## monoclinic In4TiO8 (indium titanium oxide) in C2/m, No. 12
ML-r2SCAN results
hole Frohlich coupling: 6

## tetragonal BaZrN2 (barium zirconium nitride) in P4/nmm, No. 129
ML-r2SCAN results
hole Frohlich coupling: 1.9

## PdCu2GeSeS3 in P1
ML-r2SCAN results
hole Frohlich coupling: 0.27

## Th(SeO4)(OH)2 in Pnma
ML-r2SCAN results
hole Frohlich coupling: 8

## tetragonal Ra3ZnO5 (radium zinc oxide) in I4/mcm, No. 140
ML-r2SCAN results
hole Frohlich coupling: 5

## rhombohedral NaLaSe2 (sodium lanthanum selenide) in R-3m, No. 166
ML-r²SCAN+rVV10 and r²SCAN results
hole Frohlich coupling: 2.8

## CoSb2 in Pbca
ML-r2SCAN results
hole Frohlich coupling: 0.14

## hexagonal Tl3AsO4 (thallium(I) arsenate) in P6_3, No. 173
ML-r2SCAN results
hole Frohlich coupling: 5

## monoclinic Zn2Al3Si2BN8 in P2_1/m, No. 11
ML-r2SCAN results
hole Frohlich coupling: 2.1

## ScIn2CrS6 in C2/c
ML-r2SCAN results
hole Frohlich coupling: 1.4

## orthorhombic AlSI in Pnma, No. 62
ML-r²SCAN+rVV10 and r²SCAN results
hole Frohlich coupling: 1.9

## orthorhombic MgSiAsP in I2_12_12_1, No. 24
ML-r2SCAN results
hole Frohlich coupling: 0.30

## tetragonal La2ReO5 (lanthanum rhenium oxide) in I4/m, No. 87
ML-r2SCAN results
hole Frohlich coupling: 6

## triclinic Ti3TeO8 in P1, No. 1
ML-r2SCAN results
hole Frohlich coupling: 4

## monoclinic Al2Ba2BrN3 in C2/m, No. 12
ML-r²SCAN+rVV10 and r²SCAN results
hole Frohlich coupling: 4

## rhombohedral GaAlLu2O6 in R-3, No. 148
ML-r2SCAN results
hole Frohlich coupling: 4